Machine-learning estimates for known or invented materials

Sr₂CaCu₂HgO₆ [P4/mmm, No. 123] was studied in ML-r²SCAN and HSE06, where its static k value equals 12.3.
Within ML-r²SCAN, CaScAlGeO₆ [C2, No. 5] is found to have a static k value of 10.5.
Within ML-r²SCAN and r²SCAN+rVV10, La₂MgO₂Se₂ [P4₂/nmc, No. 137] is found to have a static k value of 16.0.
MnBi₂O₄ [P4₂/mbc, No. 135] was studied in ML-HSEsol, where its static k value equals 13.7.
Within ML-r²SCAN, Ba₃SnO₄ [P2₁/c, No. 14] is found to have a static k value of 20.3.
Within ML-r²SCAN+U and HSE06, CuMnP₂O₇ [C2, No. 5] is found to have a static k value of 12.1.
Within ML-r²SCAN, Mn2Ga2TeS3 [C2] is found to have a static k value of 10.0.
AgFe₂GaTe₄ [I-42m, No. 121] was studied in ML-r²SCAN and r²SCAN+rVV10, where its static k value equals 11.6.